Neither calculated nor measured, every value below is a machine-learned model's estimate of what the named method would find. Some random noise has been added.

Density functional theory with ML-predicted HSE06 puts the binding energy (energy released when two neutral defects form a neutral pair) for one Cu atom in an interstitial position in the first coordination shell of substitutional Sn on the Zr site in zircon, ZrSiO4 at 0.41 eV.
The predicted binding energy for a single La vacancy in the first coordination shell of one C atom in place of a host O atom in rhombohedral LaAlO3 (remark: all defects neutral), using ML-predicted HSE06, is 1.58 eV.
[ML-predicted HSE06] The neutral-pair binding energy (positive when the pair is more stable than its separate neutral parts) for H occupying one As site adjacent to Li at an interstitial site in AlAs is 1.1 eV.
ML-predicted HSE06 | Sr at a site normally held by Sc with P occupying one O site as its nearest neighbour in Sc2O3 | pair dissociation energy (energy needed to split the neutral pair into isolated neutral defects) | 1.4 eV
For the defect-pair binding energy (all species neutral, positive for attraction) for the first-neighbour pair formed by the Sb_O substitutional defect and Cr at an interstitial site in SiO2 (P3221), the ML-predicted HSE06 value is 4.3 eV.
We consider Ba on the Zn sublattice adjacent to one C atom in place of a host Zn atom in ZnSe (remark: all defects neutral), for which the ML-predicted HSE06 pairwise binding energy is about 1.0 eV.
Based on ML-predicted HSE06, the association energy (energy released on pairing, with all species neutral) for S at a site normally held by O next to Hf on the Al sublattice in Al2O3 (C2/m) is estimated at -0.86 eV.
When a pair of adjacent defects in zinc-blende InP comprising F substituting for P and H at a site normally held by P is treated with ML-predicted HSE06, the defect-pair binding energy (all species neutral, positive for attraction) is about 1.6 eV.
According to ML-predicted HSE06, the pair binding energy (neutral charge states, negative if unbound) for a single Sc atom replacing In next to Sc substituting for In in InP equals about 0.5 eV.
Note that the ML-predicted HSE06 complex binding energy (sum of the two neutral formation energies minus that of the neutral pair) for an added Co atom on top of the layer with the Ta adatom as its nearest neighbour in monolayer WSe2 is 2.34 eV.
ML-predicted HSE06 | an extra Zn atom between lattice sites directly beside the W-on-Al substitution in θ-Al2O3 (remark: all defects neutral) | defect-pair binding energy | -0.1 eV
